* Tl3Ba2GeF9 in P-3m1, trigonal: ML-DFT-r2SCAN m_h* 4 m_e
* NbGe6 in I4/mmm, tetragonal: ML-DFT-r2SCAN (remark: without LO-TO splitting) highest phonon wavenumber at q = 0 (without LO–TO splitting) 253 cm⁻¹
* CdZnS2 in Cm, monoclinic, S on the Zn site (S_{Zn}): ML-r2SCAN with HSE06 band edges (remark: further charges may be stable) (0/-) thermodynamic transition level above the valence band edge 1.8 eV
* Ca4Cr3Ga10Au14 in P-42c, tetragonal: ML-DFT-r2SCAN resistivity ρ at 300 K 58 μΩ·cm
* Ag2Sn2AlSe6 in C2/m: ML-DFT-r2SCAN shear modulus 21 GPa
* K2CrO4 in Pnma, (001) surface, from the bulk band edges: ML-DFT-HSE06 valence band maximum below the vacuum level 6.5 eV
* amorphous Ba0.6Zr0.4O1.02N0.25 on 4H-SiC: ML-r2SCAN with hybrid band edges (remark: a learned potential made the glass; this method failed a lab check) conduction-edge offset (insulator relative to the semiconductor) 0.0 eV
* YPtH in Cmcm, orthorhombic: ML-DFT-PBEsol resistivity ρ at 300 K 19 μΩ·cm
* film of iridium on gallium nitride (000-1): ML-r2SCAN with HSE06 band edges (remark: this method failed a lab check) Φ_Bn 1.1 eV
* film of TaPd2 on silicon(111), with Au segregation: ML-DFT-r2SCAN interfacial energy 0.0 J/m2
* film of lanthanum monosulfide on In2AsP(001): ML-r2SCAN with HSE06 band edges (remark: this method failed a lab check) Φ_Bn -0.1 eV
* La8YCu7O24 in Pm-3m, cubic: ML-r2SCAN+U shear modulus 91 GPa
* PbHfxTi1−xO3 (x = 0.25)/strontium hafnate heterojunction on a (001) LaLuO3 substrate: an ML model of a dielectric-dependent hybrid + SOC (remark: this method failed a lab check) conduction band offset ΔE_c (positive if lower in the first layer) 2.7 eV
* Ca2TiSnSi2O10 in P-1, triclinic, Al-for-Sn substitution (Al_{Sn}): ML-DFT-HSE06 (remark: further charges may be stable) (+/0) thermodynamic transition level above the valence band edge 1.0 eV
* K7Ra7In3As8S34 in P-1, triclinic, (011) facet, from the bulk band edges: ML-r2SCAN+rVV10 valence band maximum below the vacuum level 5.1 eV
* Lu12Mn3Se7S14 in C2/m, monoclinic: ML-r2SCAN+rVV10 (remark: without LO-TO splitting) highest phonon wavenumber at q = 0 (without LO–TO splitting) 320 cm⁻¹
* K2Zn3O4 in C2/c, monoclinic: ML-DFT-r2SCAN high-frequency relative permittivity 3.5
* film of TiAl2 on 3C-SiC(110): ML-DFT-r2SCAN interfacial energy 2.2 J/m2
* AgZr7O16 in P1, triclinic: ML-DFT-r2SCAN isotropic average of the lattice thermal conductivity tensor at room temperature without isotopic disorder (phonon Boltzmann equation, r2SCAN meta-GGA) 5 W/(m K)
* I41/amd Mo2N(001) on 4H SiC(11-20): ML-r2SCAN+rVV10 (remark: this method failed a lab check) work of separation (WoS) 3.7 J/m2
* film of lutetium monosilicide on H-terminated diamond(100): ML-r2SCAN with HSE06 band edges (remark: this method failed a lab check) Φ_Bn 4.2 eV
* RbBi3O4Br2 in Amm2, (100) surface: ML-DFT-r2SCAN γ_surf 0.3 J/m2
* MgZn4Se5 in P-43m, (100) surface: ML-r2SCAN+rVV10 valence band maximum below the vacuum level 5.9 eV
* two-layer AlPH2O2 slab: ML-r2SCAN+rVV10 (remark: this method failed a lab check) reversible work of separation per unit interface area 0.28 J/m2